Rough figures, taken from calculations and perturbed at random

Formula, Symmetry, System, Functional, Remark, Result
monoclinic HfO2, P21/c, Si on Hf's site next to Zr on Hf's site, approximate DFT-HSE06, -, E_b (energy released on pairing) for Si_Hf^{0} + Zr_Hf^{0} -> (Si_Hf–Zr_Hf)^{0} 0.25 eV
α-gallium(III) nitride, -, nearest-neighbor V_Ga–V_N pair, approximate DFT-HSE06, -, E_b (energy released on pairing) for V_Ga^{-1} + V_N^{+1} -> (V_Ga–V_N)^{0} 2.36 eV
wurtzite aluminium nitride, -, nearest-neighbor Hf_Al–H_i pair, approximate DFT-HSE06, -, E_b (energy released on pairing) for Hf_Al^{+1} + H_i^{-1} -> (Hf_Al–H_i)^{0} 1.31 eV
monoclinic HfZrO4 (hafnium zirconate), "Pc, no. 7", "nearest-neighbor La_Hf–Ta_Hf pair, an ordered alloy", approximate DFT-HSE06, some electrons of La_Hf–Ta_Hf(-3) may be the host's own, E_b (energy released on pairing) for La_Hf^{-1} + Ta_Hf^{-2} -> (La_Hf–Ta_Hf)^{-3} 0.04 eV
monoclinic ZrO2, P21/c, Ga on Zr's site next to Ta on Zr's site, approximate DFT-HSE06, -, E_b (energy released on pairing) for Ga_Zr^{-1} + Ta_Zr^{0} -> (Ga_Zr–Ta_Zr)^{-1} 0.88 eV
corundum (aluminium oxide), -, nearest-neighbor F_O–Mg_Al pair, approximate DFT-HSE06, -, E_b (energy released on pairing) for neutral defects 8.27 eV
elemental silicon-I, -, nearest-neighbor Pt_Si–Sb_Si pair, approximate DFT-HSE06, -, E_b (energy released on pairing) for Pt_Si^{-1} + Sb_Si^{+1} + e⁻ -> (Pt_Si–Sb_Si)^{-1} 0.63 eV